Q: What does ML-r2SCAN+rVV10 with HSE06 band edges give for Ir(001) on C(001) (diamond structure)?
A: The electron injection barrier is 4.47 eV.

Q: What does ML-r2SCAN give for V_Yb⁰ in Yb2Lu6NiPt3C10 (Pmm2) (ytterbium chemical potential at its upper limit)?
A: The energy of formation is 3.73 eV.

Task: estimate the ML-r2SCAN+rVV10 result for amorphous Si56B44 oxynitride with 15% N (remark: a learned potential made the glass).
Answer: modulus of elasticity in tension 59 GPa

Task: estimate the ML-RPBE result for the (10-12) CoV4S8 surface (P63/mmc).
Answer: DFT-RPBE adsorption energy E_ads of N 0.42 eV